Neural-network predictions.

manganese zirconium sulfide (Mn2ZrS4) (space group P4_122, #91) by ML-r2SCAN => ε_elec from r2SCAN 7.98
FeSe2 (space group P-421m) by ML-r2SCAN and HSE06 => electronic dielectric constant 9.7
MgMoO4 (space group Pm-3n) by ML-r2SCAN => ε_elec from r2SCAN 2.41
Ti2IBrCl2 (space group Pmn2_1, #31) by ML-r2SCAN+U+rVV10 and HSE06 => electronic dielectric constant 3.73
CdZnGeSe4 (space group Ama2, #40) by ML-r2SCAN and r2SCAN+rVV10 => electronic dielectric constant 6.73
RbSr3BiSn6 intermetallic (space group R-3c, #167) by ML-HSE06 => electronic dielectric constant 14.5
calcium chromium vanadium oxide (Ca2CrVO6) (space group P2_1/c, #14) by ML-r2SCAN => ε_elec from r2SCAN 7.75
manganese zirconium sulfide (MnZr3S8) (space group R-3m, #166) by ML-r2SCAN and r2SCAN+rVV10 => electronic dielectric constant 9.7